Estimated by a model fitted to DFT

Within ML-predicted HSE06, a complex of Al in place of one Ga atom and Si replacing a N atom in wurtzite GaN (remark: shallow levels aren't counted) is found to have a ε(+3/+1) referenced to the valence band edge of 0.46 eV.